Machine-learning estimates, not calculations

| Crystal | Theory | Remark | Work of interfacial separation [J m⁻²] |
|---|---|---|---|
| hexagonal hafnium diboride (0001) on a rhombohedral chromia (0001) substrate | surrogate r2SCAN+rVV10 | this method failed a lab check: work of separation | 2.93 |
| Cmcm CrB(111) on C2/c LaNbO4(110) | surrogate r2SCAN+rVV10 | this method failed a lab check: work of separation | 0.87 |
| P6/mmm MgB2(10-11) on P-3m1 MgO2H2(0001) | surrogate r2SCAN+rVV10 | this method failed a lab check: work of separation | 0.4 |
| tetragonal niobium phosphide (001) on a cubic YZn (100) substrate | surrogate r2SCAN+rVV10 | - | 3.5 |